Estimated by a model fitted to DFT

TaIrTe4(001) (Pmn2_1) covered by ZrW2(100) (Fd-3m) by ML-estimated r2SCAN+rVV10 -> work of interfacial separation 1.79 J m⁻²
P63/mmc Nd(0001) on Fd-3m SrPd2(111) by ML-estimated r2SCAN+rVV10 -> work of interfacial separation 1.92 J m⁻²
Pm-3m ZrRh3(100) on I4/mmm Ba2HfS4(001) by ML-estimated r2SCAN+rVV10 (remark: this method failed a lab check: work of separation) -> work of interfacial separation 1.67 J m⁻²
V2GaC(0001) (P6_3/mmc) covered by MoO2(100) (P2_1/c) by ML-estimated r2SCAN+rVV10 -> work of interfacial separation 3.71 J m⁻²
P43212 Y2Ge2O7(001) on P4/nmm SrHBr(001) by ML-estimated r2SCAN+rVV10 -> work of interfacial separation 0.45 J m⁻²
P63/mmc Ru(0001) on R-3m Tl2O(0001) by ML-estimated r2SCAN+rVV10 (remark: this method failed a lab check: work of separation) -> work of interfacial separation 1.55 J m⁻²
Ba2SnO4(001) (I4/mmm) covered by CuAu(110) (P4/mmm) by ML-estimated r2SCAN+rVV10 (remark: this method failed a lab check: work of separation) -> work of interfacial separation 0.78 J m⁻²
P4/mbm Hf3Ge2(111) on Pm-3m TiIr3(110) by ML-estimated r2SCAN+rVV10 -> work of interfacial separation 5.21 J m⁻²